SrGeTeO6 in P-31c by ML-r2SCAN -> electronic dielectric constant 3.23
amorphous Si55Te45 by ML-r2SCAN+rVV10 (remark: a learned potential made the glass) -> mass density 3.96 g/cc
diamond-structured C(111) covered by Re(0001) by ML-r2SCAN+rVV10 (remark: this method failed a lab check) -> ideal work of separation (W_sep) 2.63 J/m^2
amorphous Sb40S53Se7 by ML-r2SCAN+rVV10 (remark: a learned potential made the glass) -> formation energy per atom -0.20 eV atom⁻¹
amorphous 91SiO2-9CaO (mol%) by ML-r2SCAN+rVV10 (remark: a learned potential made the glass) -> mass density 2.32 g/cc
amorphous 55.7BaO-30.7ZrO2-13.6Al2O3 (mol%) by ML-r2SCAN with HSE06's shift (remark: a learned potential made the glass; this method failed a lab check) -> estimated optical band gap (Tauc) 5.09 eV
Bi6ZnO7(PO4)2 in C2, Nd_Bi, growth conditions most conducive to defect formation by ML-r2SCAN with HSE06 band edges (remark: further charges may be stable) -> formation energy with the Fermi level at midgap 0.34 eV
Mg2CaZnTe4 in I-42m by ML-r2SCAN+rVV10, without spin-orbit coupling, averaged at 300 K, over all directions -> average effective mass of holes 1.07 m_0
SrZr2O5 in C2/m, (001) face by ML-r2SCAN -> ionization energy 4.93 eV
CoSi(110) covered by Pb(001) by ML-r2SCAN+rVV10 (remark: this method failed a lab check) -> ideal work of separation (W_sep) 1.26 J/m^2
silver aluminum sulfide (AgAlS2) in I-42d by ML-r2SCAN -> r2SCAN high-frequency relative permittivity 5.29
InAlSe3 in P-31m, (0001) face, from the bulk band edges by ML-r2SCAN+rVV10 -> ionization energy 6.41 eV
Rh6CuGa5 in R3m by ML-r2SCAN -> G 86 GPa
FeGeAsO6 in Pmmm by ML-r2SCAN+U -> G 131 GPa
BaPdZnIn in R3m, (0001) face by an ML model of the study of adsorption in HSE06+D4 (starting from r2SCAN's structures) -> adsorption energy of hydrogen from HSE06 with the D4 dispersion correction -0.51 eV
Mg28CdZn2GeO32 in I4/mmm by ML-r2SCAN -> E_f -2.73 eV atom⁻¹